# Properties predicted by machine learning for materials that may not exist (not calculations)

ML-GGA-PBEsol run on MnTiSi (Pnma, No. 62) finished: estimated energy gap = 0.00 eV
ML-r²SCAN run on Mg3AuGa3 (C2/m, No. 12) finished: estimated energy gap = 0.00 eV
ML-r2SCAN+U run on La6HfO12 (R-3) finished: estimated energy gap = 0.00 eV
ML-r²SCAN run on NaAgZnTe2 (P3m1, No. 156) finished: estimated energy gap = 0.56 eV
ML-r²SCAN run on CoGaNbS5 (P-3m1, No. 164) finished: estimated energy gap = 0.00 eV
ML-r²SCAN run on Sc3Co2NiTa3 (P-62m, No. 189) finished: estimated energy gap = 0.00 eV
ML-r²SCAN run on Y2GeH2 (I4/mmm) finished: estimated energy gap = 0.00 eV
ML-r2SCAN+rVV10 run on AgCa2ScCl8 (P2/m, No. 10) finished: estimated energy gap = 2.58 eV
ML-r²SCAN run on Y4Zr2Ga2PdRu2C3 (I4/m, No. 87) finished: estimated energy gap = 0.00 eV
ML-r²SCAN run on AcY5Mo2C9 (Cmmm, No. 65) finished: estimated energy gap = 0.00 eV
ML-r2SCAN+rVV10 run on Ta5Nb3VWC10 (R3m, No. 160) finished: estimated energy gap = 0.00 eV
ML-OFR2 run on OsIr3Pt4Si4 (P-43m) finished: estimated energy gap = 0.00 eV
ML-vdW-DF3-opt2 run on Th2Ni2Pd (P4/mbm) finished: estimated energy gap = 0.00 eV
ML-r2SCAN+U run on AgSO4·3H2O (Cc, No. 9) finished: estimated energy gap = 1.35 eV
ML-r²SCAN run on Rb12Cd17SnO24 (C2, No. 5) finished: estimated energy gap = 0.90 eV
ML-r2SCAN+rVV10 run on Th5GeSb4 (I4/m, No. 87) finished: estimated energy gap = 0.00 eV